Estimates for ideal, clean interfaces

formula; method; work of separation [J/m²]
Cmcm NiB(111)/I4/mmm Gd₂BiO₂(001) interface; surrogate r²SCAN+rVV10; 2.63
Pm3̄m ThRh₃(111)/P6₃/mmc ZrNi₃(101̄0) interface; surrogate r²SCAN+rVV10; 4.1